Rough figures, taken from calculations and perturbed at random

{"formula": "m-HfO₂", "case": "Sn–N complex (Sn_Hf–Nᵢ)", "xc": "approximate hybrid DFT (HSE06)", "remark": "N_i can rearrange into a lower defect", "binding energy of the complex for Sn_Hf (q = 0) + Nᵢ (q = -1) -> (Sn_Hf–Nᵢ) (q = -1) (positive = bound) [eV]": 0.3}